Output of a DFT surrogate

At the ML-DFT-r2SCAN level, monoclinic PdPt8Al2 [C2/m] shows a density of states at the Fermi level of 0.82 per eV per atom.

According to ML-DFT-r2SCAN, orthorhombic ZrPd4Pt3 [Immm] has a density of states at the Fermi level of 0.629 per eV per atom.

At the ML-DFT-r2SCAN level, Ni5Rh4Zn [C2/m] shows a density of states at the Fermi level of 0.91 per eV per atom.

According to ML-DFT-r2SCAN, monoclinic Ca8RhAu2 [C2/m] has a density of states at the Fermi level of 0.670 per eV per atom.